# Neural-network predictions for materials that may not exist (not first-principles results)

Task: estimate the ML-r²SCAN result for Mo2C (P-6m2).
Answer: predicted band gap Eg 0.0 eV

Task: estimate the ML-r²SCAN result for TiV4Ni4P4 (I4/m).
Answer: predicted band gap Eg 0.0 eV

Task: estimate the ML-r²SCAN result for NaFe2Si (Pnma).
Answer: predicted band gap Eg 0.0 eV

Q: What does ML-r²SCAN give for Sr3Al2Sn2S8 (I-4)?
A: The predicted band gap Eg is 2.4 eV.